Estimated by a model fitted to DFT

Crystal, Theory, Remark, Work of separation W_sep [J/m^2]
Fm-3m HoTe(100) on C2/m Ga2O3(100), ML-estimated r²SCAN+rVV10, this method failed a lab check: work of separation, 0.84